TbTlIn2Ru12O4 (space group No. 121) | ML-r2SCAN (remark: 4f levels left out) | estimated band gap: 0.00 eV
K3Er2RhS6 (space group No. 12) | ML-r2SCAN+rVV10 | mean lattice thermal conductivity with one isotope of each element at 300 K by the Boltzmann equation in r2SCAN: 3.5 W/(m K)
amorphous As0.43Ge0.24Se0.21Te0.12 | an ML model of a learned potential | density: 4.70 g/cm³
Ga (010) contact to 1L ZrS3 | ML-r2SCAN+rVV10 with HSE06 band edges (remark: this method failed a lab check) | electron barrier: 0.12 eV
V2Mn4O13 (space group No. 2) | ML-r2SCAN+rVV10 (remark: without LO-TO splitting) | highest zone-center phonon frequency: 916 cm⁻¹
amorphous Te0.72Si0.14As0.14 | an ML model of a learned potential | density: 5.05 g/cm³
interface of β-AlInxGa1−xO3 (x = 0.25) with β-AlGaO3 (substrate: β-Ga2O3(−201)) | an ML model of a dielectric-dependent hybrid + spin-orbit coupling (remark: this method failed a lab check) | hole barrier from the first layer into the second: 0.14 eV
Y2Sc3Ga3Cu4O16 (space group No. 5) | ML-r2SCAN | formation energy: -2.48 eV per atom
Ca3Ga2N4 (space group No. 58), calcium interstitial (Ca(i)) | ML-HSE06 (remark: further charges may be stable) | transition level above valence band (+1/0): 2.80 eV
Ti2N on AlGaSb2 (001) | ML-r2SCAN | interface energy: 1.04 J/m²
amorphous Te0.48Sb0.4Ge0.12 | ML-r2SCAN+rVV10 (remark: a learned potential made the glass) | Young's modulus: 23.2 GPa
TlDy2InSe4 (space group No. 166) | ML-r2SCAN+rVV10 | mean lattice thermal conductivity with one isotope of each element at 300 K by the Boltzmann equation in r2SCAN: 1.10 W/(m K)
Ti8Bi3Sb2O19 (space group No. 44) | ML-HSE06 | estimated band gap: 0.03 eV
bilayer PbZn2S4 | ML-r2SCAN+rVV10 (remark: this method failed a lab check) | work of separation: 0.383 J/m²
Zn3In (space group Cmcm) | ML-r2SCAN | bulk modulus: 66 GPa
amorphous Si0.58Al0.38Ti0.04Ox | an ML model of a learned potential | density: 2.39 g/cm³
ZrGa on Ge (001) | ML-r2SCAN with HSE06 band edges (remark: this method failed a lab check) | electron barrier: 0.47 eV
RbBrF2 (space group R-3m) | ML-r2SCAN | formation energy: -1.84 eV per atom
interface of SrZrxHf1−xO3 (x = 0.25) with BaHfxSn1−xO3 (x = 0.75) (substrate: KTa0.5Nb0.5O3(001)) | an ML model of a dielectric-dependent hybrid + spin-orbit coupling (remark: this method failed a lab check) | electron barrier from the first layer into the second: 0.07 eV
Mn3Co2Ge5 (space group P2/m) | ML-PBEsol | resistivity at 300 K: 57 μΩ cm
amorphous B0.63Zr0.31Cu0.06 | ML-r2SCAN (remark: a learned potential made the glass) | density: 5.94 g/cm³
Tb6Ga4Te10Se3 (space group No. 186), missing selenium atom (VSe), Δμ at the growth limit of lowest defect ΔHf | ML-r2SCAN with HSE06 band edges (remark: further charges may be stable) | formation energy with Fermi level in mid gap: 2.19 eV
CaB2C2 (space group No. 127), neutral missing boron atom (VB), in the boron-rich limit | ML-r2SCAN | formation energy: 4.57 eV
Fd-3m LaRu2(110) on P-3m1 TiS2(0001) | ML-r2SCAN+rVV10 with HSE06 band edges (remark: this method failed a lab check) | electron barrier: 0.24 eV
RbSbBi2O6 (space group No. 4) | ML-r2SCAN+rVV10 | formation energy: -1.55 eV per atom
interface of Al0.3125Ga0.6875As0.5P0.5 with Hg0.125Cd0.875S0.9375Se0.0625 (substrate: GaAs(110)) | ML-HSE06 + spin-orbit coupling (remark: this method failed a lab check) | hole barrier from the first layer into the second: 0.83 eV
Ba2Sr6Ge3P8Au (space group No. 12) | ML-r2SCAN+rVV10 | formation energy: -1.05 eV per atom
BaZnF4 (space group No. 36) | ML-r2SCAN+U (remark: without LO-TO splitting) | highest zone-center phonon frequency: 482 cm⁻¹
Ti6H17C9NO3 (space group No. 4), N and H on each other's sites, charge: 0 | ML-r2SCAN | energy to exchange two nearby atoms: -0.01 eV
CdMgF4 (space group Cmc21), interstitial S, in the growth that favours it most | ML-r2SCAN with HSE06 band edges (remark: further charges may be stable) | formation energy with Fermi level in mid gap: 2.69 eV
Zr2Ga on GaN (10-10) | ML-r2SCAN | interface energy: -0.44 J/m²
DyOsB4 (space group No. 55) | ML-r2SCAN | plasma frequency: 2.86 eV